Tl2Te3 in Cc, substitutional As impurity at the Te site (As_Te), in the growth that favours it most by ML-r2SCAN+rVV10 with HSE06 band edges (remark: further charges may be stable) -> formation energy for EF in the middle of the band gap 0.40 eV
LaTeSO6 in C2/m, antisite La on the S sublattice (La_S) by ML-HSE (remark: further charges may be stable) -> (0/-) charge transition level above the VBM 1.30 eV